{"compound": "V3Bi/a-Al2O3 interface, interfacial oxygen 2 nm⁻²", "method": "ML-r2SCAN meta-GGA", "remark": "a learned potential made the glass; this method failed a lab check", "Φ_m,eff [eV]": 4.2}
{"compound": "largely disordered AuTi/a-HfO2 interface", "method": "ML-r2SCAN meta-GGA", "remark": "a learned potential made the glass; this method failed a lab check", "Φ_m,eff [eV]": 3.8}
{"compound": "OsTi/a-HfO2 interface", "method": "ML-r2SCAN meta-GGA", "remark": "a learned potential made the glass; this method failed a lab check", "Φ_m,eff [eV]": 3.8}
{"compound": "crystalline TiMoN2/a-HfSiO4 interface", "method": "ML-r2SCAN meta-GGA", "remark": "a learned potential made the glass; this method failed a lab check", "Φ_m,eff [eV]": 4.0}
{"compound": "crystalline RuPd/a-Al2O3 interface", "method": "ML-r2SCAN meta-GGA", "remark": "a learned potential made the glass; this method failed a lab check", "Φ_m,eff [eV]": 5.1}
{"compound": "largely disordered VZr/a-HfSiO4 interface", "method": "ML-r2SCAN meta-GGA", "remark": "a learned potential made the glass; this method failed a lab check", "Φ_m,eff [eV]": 3.9}
{"compound": "W3Bi/a-HfSiO4 interface, interfacial oxygen 2 nm⁻²", "method": "ML-r2SCAN meta-GGA", "remark": "a learned potential made the glass; this method failed a lab check", "Φ_m,eff [eV]": 4.6}
{"compound": "Zr3Sn/a-ZrO2 interface, interfacial oxygen 7 nm⁻²", "method": "ML-r2SCAN meta-GGA", "remark": "a learned potential made the glass; this method failed a lab check", "Φ_m,eff [eV]": 3.6}
{"compound": "Pt3Ag/a-Al2O3 interface, interfacial oxygen 4.5 nm⁻²", "method": "ML-r2SCAN meta-GGA", "remark": "a learned potential made the glass; this method failed a lab check", "Φ_m,eff [eV]": 6.1}
{"compound": "largely disordered NiZr/a-ZrO2 interface", "method": "ML-r2SCAN meta-GGA", "remark": "a learned potential made the glass; this method failed a lab check", "Φ_m,eff [eV]": 3.6}
{"compound": "PtY on amorphous ZrO2", "method": "ML-r2SCAN meta-GGA", "remark": "a learned potential made the glass; this method failed a lab check", "Φ_m,eff [eV]": 3.6}
{"compound": "crystalline IrNi on amorphous Al2O3", "method": "ML-r2SCAN meta-GGA", "remark": "a learned potential made the glass; this method failed a lab check", "Φ_m,eff [eV]": 5.1}
{"compound": "Co3Fe on amorphous Al2O3 with 7 O/nm² between them", "method": "ML-r2SCAN meta-GGA", "remark": "a learned potential made the glass; this method failed a lab check", "Φ_m,eff [eV]": 5.6}
{"compound": "crystalline TaNb/a-ZrO2 interface, interfacial oxygen 4.5 nm⁻²", "method": "ML-r2SCAN meta-GGA", "remark": "a learned potential made the glass; this method failed a lab check", "Φ_m,eff [eV]": 3.8}
{"compound": "Ni3Si/a-HfO2 interface, interfacial oxygen 4.5 nm⁻²", "method": "ML-r2SCAN meta-GGA", "remark": "a learned potential made the glass; this method failed a lab check", "Φ_m,eff [eV]": 4.9}
{"compound": "GaW on amorphous Al2O3", "method": "ML-r2SCAN meta-GGA", "remark": "a learned potential made the glass; this method failed a lab check", "Φ_m,eff [eV]": 4.1}